ML-r²SCAN with hybrid band edges gives amorphous Ho0.9Hf0.1O0.94N0.4 on 4H-SiC (remark: a learned potential made the glass; this method failed a lab check; 4f levels left out) an electron barrier of -0.3 eV.

ML-r²SCAN with hybrid band edges predicts that amorphous Ga0.7Si0.3O1.65 in contact with GaN (remark: a learned potential made the glass; this method failed a lab check) has an electron barrier of 1.3 eV.

ML-r²SCAN with hybrid band edges gives amorphous Y0.7Pr0.3O1.5 on GaN (remark: a learned potential made the glass; this method failed a lab check; 4f levels left out) an electron barrier of 1.4 eV.

ML-r²SCAN with hybrid band edges predicts that amorphous Hf2Lu2O7 in contact with GaN (remark: a learned potential made the glass; this method failed a lab check) has an electron barrier of 1.7 eV.

ML-r²SCAN with hybrid band edges predicts that amorphous Hf0.6Mg0.4O1.6 on SiGe (remark: a learned potential made the glass; this method failed a lab check) has an electron barrier of 2.2 eV.

ML-r²SCAN with hybrid band edges gives amorphous NPO3 in contact with InGaAs2 (remark: a learned potential made the glass; this method failed a lab check) an electron barrier of 4.3 eV.

ML-r²SCAN with hybrid band edges predicts that amorphous TbO0.91N0.39 in contact with Si (remark: a learned potential made the glass; this method failed a lab check; 4f levels left out) has an electron barrier of 1.0 eV.

ML-r²SCAN with hybrid band edges predicts that amorphous Sc0.8Ta0.2O1.7 in contact with GaAs (remark: a learned potential made the glass; this method failed a lab check) has an electron barrier of 1.8 eV.